Estimates from a network trained on simulations for known or invented materials (not calculations)

With ML-r²SCAN, we obtain for K2MgRh2O6 in No. 148 an intraband plasma frequency of 0.71 eV.
With ML-HSE, we obtain for La11AgPbS18 in No. 58 a predicted VBM–CBM gap of 1.67 eV.
With ML-r²SCAN, we obtain for Ni3Hg2S2 in R-3m a predicted VBM–CBM gap of 0.00 eV.
Calculations on Cs9Sm3Sb4P2 in No. 215 with ML-r²SCAN+rVV10 yield a B0 of 17.2 GPa.
Calculations on the C2/m CuAl (001)/P-3m1 CaMg2As2 (0001) interface with ML-r²SCAN+rVV10 with HSE06 band edges (remark: this method failed a lab check) yield an n-type Schottky barrier height of 0.96 eV.
With ML-r²SCAN+rVV10 with HSE06 band edges, we obtain for Pt (111)/CuAlO2 (01−12) (delafossite type) an n-type Schottky barrier height of 2.21 eV.
Calculations on monolayer Bi2Te3 on Ta2Se with ML-r²SCAN+rVV10 yield a work of adhesion W_adh for rigid separation of 0.30 J m-2.
Calculations on YIn3 in Pbcm with ML-r²SCAN yield a B0 of 60 GPa.
With ML-r²SCAN, we obtain for C14H14ClNO6 in No. 2 (temp. 300 K) an isotopically pure lattice thermal conductivity of 1.36 W/m·K.
With ML-r²SCAN on a learned potential's paths, we obtain for diffusion of interstitial N in La3Ti4N8 in No. 139 (path: the easiest) a diffusion barrier of 1.23 eV.
Calculations on MgRuO4 in No. 14 with ML-HSE yield a predicted VBM–CBM gap of 1.18 eV.
Calculations on CaLaOF3 in No. 14 with ML-r²SCAN, quasi-harmonic to first order yield a r²SCAN orientation-averaged coefficient of linear thermal expansion at 300 K of 15.6 ppm/K.